1. orthorhombic Au3 Ba1 Ga1 S4 (space group P212121), neutral V_Au defect, Au-rich: ML-r²SCAN formation energy 0.9 eV
2. Fm-3m ThSe(100) on P6422 TaSi2(10-11): ML-r²SCAN+rVV10 (remark: this method failed a lab check) work of separation W_sep 2.0 J m⁻²
3. tetragonal Be2 Pd1 Se3 (211) (space group P42/mmc): ML-r²SCAN IP 5.9 eV
4. monoclinic C8H18N4O5 (space group C2): ML-TASK estimated electronic band gap 6.1 eV